Values estimated by a neural network (not first-principles results)

Q: What does ML-r2SCAN+rVV10 give for La3MgGaS7 [P63] (at 300 K)?
A: The lattice thermal conductivity κ_l in the absence of isotopic disorder is 2.2 W m-1 K-1.

Task: estimate the ML-r2SCAN meta-GGA result for AgNbSiS4 [Pnma] (at 300 K).
Answer: lattice thermal conductivity κ_l in the absence of isotopic disorder 1.8 W m-1 K-1

Q: What does ML-r2SCAN meta-GGA give for Be4MoO7 [I222] (temperature: 300)?
A: The average LTC at 300 K excluding isotope scattering, from r2SCAN Boltzmann transport calculations is 25 W m-1 K-1.

Task: estimate the ML-r2SCAN+rVV10 result for Cs2S5 [C2/m] (at 300 K).
Answer: lattice thermal conductivity κ_l in the absence of isotopic disorder 0.7 W m-1 K-1

Q: What does ML-r2SCAN+rVV10 give for magnesium scandium sulfide [Pnma] (at 300 K)?
A: The lattice thermal conductivity κ_l in the absence of isotopic disorder is 5 W m-1 K-1.

Q: What does ML-r2SCAN+rVV10 give for Cs2CuAsSe4 [Fddd] (at 300 K)?
A: The lattice thermal conductivity κ_l in the absence of isotopic disorder is 0.5 W m-1 K-1.

Q: What does ML-r2SCAN meta-GGA give for Ba6Sr9Al10O30 [Pn-3] (at 300 K)?
A: The lattice thermal conductivity κ_l in the absence of isotopic disorder is 1.3 W m-1 K-1.

Q: What does ML-r2SCAN+U give for CeB2O4F [Pbca] (at 300 K)?
A: The lattice thermal conductivity κ_l in the absence of isotopic disorder is 2.3 W m-1 K-1.